Machine-learning estimates, not calculations

ML-predicted HSE06 hybrid DFT gives substitutional sodium on the calcium site next to an interstitial chlorine atom in α-calcium difluoride (remark: shallow levels aren't counted) a (0/-) defect level above the top of the valence band of 3.04 eV.
surrogate HSE06 hybrid DFT gives an interstitial cobalt atom next to an interstitial manganese atom in elemental silicon (remark: shallow levels aren't counted) a (2+/+) defect level above the top of the valence band of 0.56 eV.
estimated HSE06 hybrid DFT gives Be on Si's site next to vanadium (V, which isn't a vacancy) on Si's site in 4H-SiC (P63mc) an E_bind (energy cost of separating the pair) for p-type limit, E_F = E_v of 0.37 eV.
ML-HSE06 hybrid DFT gives a manganese substitutional next to an interstitial nitrogen atom in germanium an E_bind (energy cost of separating the pair) for Mn_Ge⁰ + Nᵢ⁺ -> (Mn_Ge-Nᵢ)⁺ of 0.96 eV.
surrogate HSE06 hybrid DFT gives In on Si's site next to interstitial H in β-Si3N4 (P63/m) (remark: shallow levels aren't counted) a (0/2-) defect level above the top of the valence band of 4 eV.
surrogate HSE06 hybrid DFT gives substitutional silver on the silicon site next to an interstitial hydrogen atom in alpha-quartz silicon(IV) oxide an E_bind (energy cost of separating the pair) for Ag_Si²⁻ + Hᵢ⁺ -> (Ag_Si-Hᵢ)⁻ of 3.64 eV.
estimated HSE06 hybrid DFT predicts that substitutional carbon on the hafnium site next to substitutional tantalum on the hafnium site in baddeleyite-type hafnium(IV) oxide (remark: shallow levels aren't counted) has a (3+/2+) defect level above the top of the valence band of 0.24 eV.
estimated r2SCAN meta-GGA predicts that diffusion of interstitial antimony in aluminum(III) oxide (C2/m, monoclinic) (θ-phase, q=+1) has a migration barrier of 0.48 eV.
surrogate HSE06 hybrid DFT gives substitutional tellurium on the oxygen site next to the oxygen self-interstitial in bixbyite yttrium sesquioxide an E_bind (energy cost of separating the pair) for Te_O⁴⁺ + Oᵢ⁺ -> (Te_O-Oᵢ)⁵⁺ of 1.64 eV.
ML-HSE06 hybrid DFT gives Ta migration by the interstitial mechanism in HfSiO4 (I41/amd) (zircon-type, charge +1) a migration barrier of 0.73 eV.
surrogate HSE06 hybrid DFT predicts that K on Ga's site next to interstitial As in CuAu-I ordered InGaAs2 (P-4m2) (an ordered alloy) (remark: shallow levels aren't counted) has a (0/-) defect level above the top of the valence band of 0.56 eV.
ML-predicted r2SCAN meta-GGA predicts that diffusion of interstitial arsenic in lanthanum sesquioxide (P3̄m1, trigonal) (hexagonal, q=+5) has a migration barrier of 1.97 eV.
ML-HSE06 hybrid DFT gives Cd on Zn's site next to a vacancy of Ga in InGaZnO4 (P2/m) (an ordered alloy) (remark: shallow levels aren't counted) a (+/0) defect level above the top of the valence band of 0.9 eV.
estimated HSE06 hybrid DFT predicts that Al on Ti's site next to Mg on Sr's site in tetragonal SrTiO3 (I4/mcm) has an E_bind (energy cost of separating the pair) for E_F = E_v + E_g/2 of -0.06 eV.
estimated HSE06 hybrid DFT gives substitutional calcium on the gallium site next to the nitrogen self-interstitial in gallium mononitride an E_bind (energy cost of separating the pair) for neutral pair from neutral constituents of 2.41 eV.
ML-predicted HSE06 hybrid DFT gives substitutional lanthanum on the indium site next to an interstitial beryllium atom in indium monophosphide an E_bind (energy cost of separating the pair) for La_In⁰ + Beᵢ²⁺ -> (La_In-Beᵢ)²⁺ of 0.22 eV.
ML-HSE06 hybrid DFT gives substitutional iron on the aluminum site next to substitutional zirconium on the aluminum site in aluminium nitride an E_bind (energy cost of separating the pair) for n-type limit, E_F = E_c of 0.38 eV.
ML-predicted r2SCAN meta-GGA gives diffusion of interstitial arsenic in zinc monoselenide (q=-1) a migration barrier of 0.79 eV.
ML-HSE06 hybrid DFT gives substitutional strontium on the cerium site next to the oxygen self-interstitial in ceria (ceric oxide) (Fm3̄m, cubic) (remark: shallow levels aren't counted) a (0/2-) defect level below the bottom of the conduction band of 2.05 eV.
estimated r2SCAN meta-GGA gives diffusion of interstitial copper in ordered Hf₀.₅Zr₀.₅O₂ (Pc, monoclinic) (ordered ferroelectric, q=+2) a migration barrier of 1.78 eV.
surrogate HSE06 hybrid DFT predicts that substitutional boron on the titanium site next to an interstitial chromium atom in anatase titanium(IV) oxide (I4₁/amd, tetragonal) (remark: shallow levels aren't counted) has a (2+/+) defect level below the bottom of the conduction band of 1.2 eV.
estimated HSE06 hybrid DFT predicts that substitutional beryllium on the zirconium site next to substitutional beryllium on the zirconium site in m-zirconium(IV) oxide (remark: shallow levels aren't counted) has a (0/-) defect level above the top of the valence band of 1.75 eV.
surrogate HSE06 hybrid DFT predicts that Ag on In's site next to interstitial Co in bixbyite In2O3 (Ia-3) (remark: shallow levels aren't counted) has a (+/0) defect level above the top of the valence band of 1.65 eV.
estimated r2SCAN meta-GGA predicts that vacancy-assisted diffusion of substitutional gold on rhodium sites in elemental rhodium has a migration barrier of 1.8 eV.